Estimated by a model fitted to DFT

1. MnIr (112) (P4/mmm)/TbZn (100) (Pm-3m): surrogate r2SCAN+rVV10 work of separation 4.15 J/m2
2. CuS (0001) (P63/mmc)/TlCl (110) (Pm-3m): surrogate r2SCAN+rVV10 (remark: this method failed a lab check: work of separation) work of separation 0.61 J/m2
3. KSmS2 (10-14) (R-3m)/SrS2 (001) (I4/mcm): surrogate r2SCAN+rVV10 work of separation 0.5 J/m2
4. Cd (0001) (P63/mmc)/W2C (111) (Pbcn): surrogate r2SCAN+rVV10 work of separation 2.53 J/m2
5. Bi2Se3 (0001) (R-3m)/Sr4As2O (101) (I4/mmm): surrogate r2SCAN+rVV10 work of separation 0.59 J/m2
6. NiB (111) (Cmcm)/InGaP2 (001) (P-4m2) [zincblende (100)]: surrogate r2SCAN+rVV10 (remark: this method failed a lab check: work of separation) work of separation 1.32 J/m2
7. Nb2AlC (0001) (P63/mmc)/Fe3Al2Si4 (001) (Cmcm): surrogate r2SCAN+rVV10 work of separation 4.57 J/m2
8. P-62m TaN(11-20) on C2/m Pt3Si(110): surrogate r2SCAN+rVV10 work of separation 2.37 J/m2
9. LaPb3 (100) (Pm-3m)/NdB6 (111) (Pm-3m): surrogate r2SCAN+rVV10 work of separation 1.32 J/m2
10. Pm-3m LaMg(110) on P4/mmm NbIr(110): surrogate r2SCAN+rVV10 work of separation 2.98 J/m2
11. LaS (100) (Fm-3m)/VTc (110) (Pm-3m): surrogate r2SCAN+rVV10 work of separation 2.14 J/m2
12. SrPd5 (10-10) (P6/mmm)/MgTe (10-10) (P63mc): surrogate r2SCAN+rVV10 (remark: this method failed a lab check: work of separation) work of separation 1.62 J/m2